Properties predicted by machine learning (not first-principles results):

When amorphous 90.6HfO2–4.2Al2O3–5.2ZrO2 (mol%) is calculated with ML-r²SCAN+rVV10 (remark: a learned potential made the glass), the density is 8.94 g/cc.
We ran ML-r²SCAN+rVV10 on amorphous 60Al2O3–40GeO2 (mol%) (remark: a learned potential made the glass) and found that its density is 3.66 g/cc.
We ran ML-DFT-r2SCAN on amorphous Cu51Mo49 (remark: a learned potential made the glass) and found that its density is 9.46 g/cc.
When amorphous As31Te62S7 is calculated with ML-r²SCAN+rVV10 (remark: a learned potential made the glass), the density is 5.29 g/cc.
When amorphous Al0.93Si0.07O0.969N0.377 is calculated with ML-r²SCAN+rVV10 (remark: a learned potential made the glass), the density is 3.10 g/cc.
When amorphous Fe48B39P13 is calculated with ML-DFT-r2SCAN (remark: a learned potential made the glass), the density is 6.24 g/cc.
We ran ML-r²SCAN+rVV10 on amorphous 90.5Nb2O5–9.5SiO2 (mol%) (remark: a learned potential made the glass) and found that its density is 4.02 g/cc.
When amorphous Ge54Ba35Ti6Bi5 oxide is calculated with ML-r²SCAN+rVV10 (remark: a learned potential made the glass), the density is 4.93 g/cc.
When amorphous Si21Sb20Te34Se25 is calculated with ML-r²SCAN+rVV10 (remark: a learned potential made the glass), the density is 4.56 g/cc.
When amorphous W40Ti60 is calculated with ML-DFT-r2SCAN (remark: a learned potential made the glass), the density is 10.17 g/cc.
We ran ML-DFT-r2SCAN on amorphous Ti54Fe23Lu15Nb8 (remark: a learned potential made the glass) and found that its density is 6.95 g/cc.
We ran ML-DFT-r2SCAN on amorphous Mn69B31 (remark: a learned potential made the glass) and found that its density is 6.13 g/cc.